Machine-learning estimates, not calculations

## α-SnO, Mg on Sn's site next to P on Sn's site
ML-estimated HSE06 results
remark: shallow levels aren't counted
+1/-1 charge-state transition energy above the VBM: 0.3 eV

## 4H-SiC (space group P63mc), Si on the C sublattice as a nearest neighbour of the Pd_Si substitutional defect
surrogate HSE06 results
fixed-charge binding energy (q = +2): 2.04 eV

## wurtzite AlN, nearest-neighbor pair of interstitial potassium and a chlorine atom at an interstitial site
ML-predicted HSE06 results
charge-conserving binding energy for Cl_i(0) + K_i(+1) → Cl_i–K_i(+1): 0.41 eV

## θ-Al2O3, substitutional gallium on the aluminum sublattice paired with a Cu_i interstitial
ML-estimated HSE06 results
fixed-charge binding energy for Ga_Al(0) + Cu_i(+2) → Ga_Al–Cu_i(+2): 0 eV

## HfO2, Ni on interstitial sites [+1], monoclinic
ML-HSE06 results
rate-limiting migration barrier: 2.67 eV

## diamond, Be_C-Cu_i pair
ML-predicted HSE06 results
binding energy (positive if they attract) (between neutral defects): 5.54 eV

## rutile TiO2, Mg_Ti-Te_O complex
ML-predicted HSE06 results
binding energy (positive if they attract) (between neutral defects): 2.59 eV

## 2H-MoS2, first-neighbour pair formed by the Nb-on-Mo substitution and substitutional Re on the Mo site
ML-HSE06 results
binding energy of the 0 complex: 0.35 eV

## quartz-type GeO2, nearest-neighbour pair of the Li interstitial and the C_O substitutional defect
surrogate HSE06 results
remark: shallow levels aren't counted
thermodynamic charge transition level (+3/+2) from the valence band: 1.54 eV

## β-Ga2O3 (space group C2/m), complex of the Li_Ga substitutional defect and Cu substituting for Ga at nearest-neighbour separation
ML-HSE06 results
complex binding energy with E_F at the host's own trapped hole's level: 0.7 eV

## InGaZnO4 (space group P2/m), Si substituting for Ga immediately neighbouring substitutional Sr on the Ga site, an ordered alloy
surrogate HSE06 results
remark: shallow levels aren't counted
thermodynamic charge transition level (+2/+1) from the valence band: 0.14 eV

## hexagonal La2O3, Ni-on-La substitution directly beside interstitial O
ML-HSE06 results
remark: shallow levels aren't counted
thermodynamic +2/+1 level above the valence band: 0.79 eV